Estimated by a model fitted to DFT

Within estimated hybrid DFT (HSE06), the Oᵢ–Naᵢ pair in monoclinic hafnium dioxide is found to have a pairing energy (positive if bound) for Naᵢ• + Oᵢ× → (Naᵢ–Oᵢ)• of 0.27 eV.